# Properties predicted by machine learning (not calculations)

[ML-HSE06] non-crystalline Te66As34 (remark: a learned potential made the glass): predicted band gap excluding tail states = 1.27 eV